a-Si0.8Hf0.2O2/Si stack by ML-r2SCAN with hybrid band edges (remark: a learned potential made the glass; this method failed a lab check) => band offset CBM(Si0.8Hf0.2O2) − CBM(Si) 2.7 eV
HfZr3C4 [Cmmm], (201) slab by ML-DFT (r2SCAN) => vacuum work function 4.1 eV
GeMoO5 [P21/c] by ML-hybrid DFT (HSE06) => predicted bandgap energy 3.1 eV
Y [Fm-3m], dilute Al solute by ML-DFT (r2SCAN) => solution energy relative to the elemental solute -0.7 eV
AgNbO3–BaxPb1−xSnO3 (x = 0.5) heterointerface on Ba0.5Sr0.5Hf0.75Sn0.25O3(001) by an ML model of a dielectric-dependent hybrid + spin-orbit coupling (remark: this method failed a lab check) => band offset CBM(Ba0.5Pb0.5SnO3) − CBM(AgNbO3) 0.1 eV
β-Al0.75In0.5Ga0.75O3–β-AlGaO3 heterointerface on β-AlIn0.5Ga0.5O3(001) by an ML model of a dielectric-dependent hybrid + spin-orbit coupling (remark: this method failed a lab check) => band offset CBM(β-AlGaO3) − CBM(β-Al0.75In0.5Ga0.75O3) 0.7 eV
Zn2GaPN4 [Pmn21], neutral gallium-site vacancy, under gallium-rich conditions by ML-DFT (r2SCAN) => formation energy 6.9 eV
TiB/ZnO (0001) stack by ML-r2SCAN with HSE06 band edges (remark: this method failed a lab check) => n-type SBH -0.6 eV
PaZrC2 [R-3m], neutral carbon-site vacancy, under carbon-rich conditions by ML-DFT (r2SCAN) => formation energy 1.6 eV
SrxPb1−xHfO3 (x = 0.5)–BiYO3 heterointerface on KNbO3(001) by an ML model of a dielectric-dependent hybrid + spin-orbit coupling (remark: this method failed a lab check) => band offset VBM(Sr0.5Pb0.5HfO3) − VBM(BiYO3) -0.4 eV
a-Sn-Se-Ge (27 at.% Se and 20 at.% Ge, balance Sn) by ML-r2SCAN+rVV10 (remark: a learned potential made the glass) => elastic modulus (E) 42 GPa
NiPt2Zn3 [P-3m1], (10-11) slab by ML-RPBE => ΔE_OH* (RPBE) 0.0 eV
V2FeAl [P4/mmm], (110) slab by ML-DFT (r2SCAN) => specific surface energy 2.3 J/m2
a-Ge-Si-S-Se-Bi (25 at.% Si, 17 at.% S, 15 at.% Se and 8 at.% Bi, balance Ge) by an ML model of a learned potential => mass per unit volume 4.0 g/cm^3
largely disordered Os3Pt/a-SiO2 stack by ML-DFT (r2SCAN) (remark: a learned potential made the glass; this method failed a lab check) => effective gate work function φ_m,eff 4.9 eV
PaRuRh [Imma] by ML-DFT (r2SCAN) => predicted bandgap energy 0.0 eV
Zr32N43 [Cm], (001) slab by ML-DFT (r2SCAN) => specific surface energy 1.4 J/m2
MgMoH2WO8 [P21/c] by ML-DFT (r2SCAN) (remark: without LO-TO splitting) => highest Γ-point phonon frequency 3342 cm⁻¹
apatite-type Ba5Os3O15Cl by ML-r2SCAN+U => shear modulus 24 GPa
wolframite-structured MgWO4 (−111)/Co (0001) interface by ML-r2SCAN+rVV10 (remark: this method failed a lab check) => work of separation 1.1 J/m2
SrPdTiO6 [P312] by ML-DFT (r2SCAN) => effective hole mass 5 m₀
Ti3Sb/Si (100) stack, with Pt segregation by ML-r2SCAN with HSE06 band edges (remark: this method failed a lab check) => n-type SBH 0.4 eV
Er3O4Cl [Cmcm] by ML-DFT (r2SCAN) => ion-clamped dielectric constant 3.6
CrRuRhAl [F-43m] by ML-DFT (r2SCAN) => predicted bandgap energy 0.0 eV